Predictions of a model fitted to DFT (not first-principles results)

ML-r2SCAN+rVV10 with HSE06 band edges run on 1L-GaTe/ZrN (100) interface (remark: this method failed a lab check) finished: Schottky barrier Φn = 0.30 eV
ML-r2SCAN+rVV10 with HSE06 band edges run on monolayer arsenene on NiSi2(111) (remark: this method failed a lab check) finished: Schottky barrier Φn = 0.75 eV
ML-DFT-r2SCAN run on a-MgO–GeO2–ZrO2–SiO2 (62 mol% MgO, 17 mol% GeO2, 16 mol% ZrO2, 5 mol% SiO2) (remark: a learned potential made the glass) finished: static k value = 11.9
ML-r2SCAN+rVV10 with HSE06 band edges run on film of Ti2AlC (0001) [P63/mmc] on SrO (100) [Fm-3m] (remark: this method failed a lab check) finished: Schottky barrier Φn = 0.48 eV
ML-DFT-r2SCAN run on Mg3PdPt2 (P4/mmm) finished: intraband plasma frequency = 6.66 eV
ML-DFT-HSE06 run on Cs5Rb5H8S (P-1) finished: estimated bandgap energy = 3.42 eV
ML-r2SCAN+U+rVV10 run on potassium cadmium plutonium chloride (KCdPuCl6) (P-31c, No. 163) finished: bulk elastic modulus = 21.0 GPa
ML-r2SCAN+rVV10 run on amorphous Al40Te60 (remark: a learned potential made the glass) finished: mass density = 4.60 g/cc
ML-r2SCAN+rVV10 run on CsBaSnTeS5 (P-1), (100) surface finished: surface energy γ = 0.27 J/m^2
ML-DFT-HSE06 run on U2O2IBr (P4mm) finished: estimated bandgap energy = 1.82 eV
ML-DFT-r2SCAN run on Rb-Au-Sn compound Rb3AuSn4 (Pmmn, No. 59) finished: isotope-pure κph at T = 300 K, averaged over directions (BTE, r2SCAN) = 0.49 W m⁻¹ K⁻¹
ML-r2SCAN+rVV10 run on Er2CuV (Fm-3m), (211) surface finished: E_vac − EF = 3.28 eV